Machine-learning estimates, not calculations

Pm-3m Ni3Ge(100) deposited on Fm-3m Mg2Si(110) / surrogate r2SCAN+rVV10 (remark: this method failed a lab check: work of separation) / work of separation 3.74 J/m2
R-3m Ti8C5(01-12) deposited on P4/mmm FeNi(001) / surrogate r2SCAN+rVV10 / work of separation 3.63 J/m2
I41/amd YSi2(103) deposited on Pm-3m TbMg(100) / surrogate r2SCAN+rVV10 / work of separation 2.57 J/m2
Pnma Ca2Sn(100) deposited on Pnma TcP3(100) / surrogate r2SCAN+rVV10 / work of separation 1.3 J/m2
P42/mnm SnO2(101) deposited on R-3m RbDyO2(0001) / surrogate r2SCAN+rVV10 / work of separation 0.61 J/m2
Ccce AuSn4(010) on Pbam Ca2SnO4(101) / surrogate r2SCAN+rVV10 (remark: this method failed a lab check: work of separation) / work of separation 0.81 J/m2
P63/mcm Hf5Al3N(10-10) on Fm-3m Rb2S(110) / surrogate r2SCAN+rVV10 (remark: this method failed a lab check: work of separation) / work of separation 0.93 J/m2
P-6m2 NbN(10-10) deposited on Pa-3 ZnSe2(100) / surrogate r2SCAN+rVV10 (remark: this method failed a lab check: work of separation) / work of separation 0.37 J/m2
P6/mmm MgB2(10-11) on Pm-3m LaPd3(110) / surrogate r2SCAN+rVV10 / work of separation 3.04 J/m2
scheelite-structured CaMoO4(112) with a CuAu(101) overlayer / surrogate r2SCAN+rVV10 (remark: this method failed a lab check: a work of adhesion's change between two substrates) / work of separation 0.55 J/m2
R-3m CuGaO2(01-12) deposited on P21/c SrBiO3(010) / surrogate r2SCAN+rVV10 / work of separation 1.52 J/m2
P63/mmc Zr2N2S(0001) deposited on I41/amd YVO4(100) / surrogate r2SCAN+rVV10 / work of separation 1.07 J/m2
Sr-terminated cubic perovskite-structured SrMoO3(001) with a Zn(0001) overlayer / surrogate r2SCAN+rVV10 (remark: this method has passed no lab check, and failed one on pairs that react) / work of separation 0.97 J/m2
Cmc21 Bi2SiO5(110) deposited on Pnma LaFeO3(100) / surrogate r2SCAN+rVV10 / work of separation 1.58 J/m2
molybdite-structured MoO3(100) with a Hf(0001) overlayer / surrogate r2SCAN+rVV10 (remark: this method failed a lab check: a work of adhesion's change between two substrates) / work of separation 4.98 J/m2
P63/mmc Ti3Al(10-10) deposited on Fdd2 Y3Ge5(010) / surrogate r2SCAN+rVV10 / work of separation 2.74 J/m2